Approximate values: calculated results with some random noise added.

Question: For Sn_Hf–La_Hf in monoclinic hafnium oxide, what is the (0/1-) CTL above the VBM in approximate r²SCAN? Answer: about 0.18 eV.
Here the (1+/1-) CTL above the VBM for C on Si's site next to interstitial F in diamond cubic Si (Fd-3m) is given by approximate HSE06 as 0.7 eV.
At the approximate PBE0 level, the (3+/2+) CTL above the VBM for N_O–Ge_Ga in beta-gallium oxide (remark: the host may rearrange around Ge_Ga–N_O(+3)) is about 1.6 eV.
Approximate PBE0 predicts the (1-/3-) CTL above the VBM for V_Zr–Ta_Hf in ordered Hf0.5Zr0.5O2 (#7, an ordered alloy) (remark: Ta_Hf–v_Zr can rearrange into a lower defect) to be about 2.3 eV.
At the approximate HSE06 level, the (1-/2-) CTL above the VBM for C_O–C_O in ferroelectric orthorhombic hafnium oxide (remark: a level of C_O–C_O may be missing) is about 4.04 eV.
The table lists the approximate r²SCAN (1-/2-) CTL above the VBM for Li on Al's site next to Sc on Al's site in wurtzite AlN (P63mc) as about 1.4 eV.
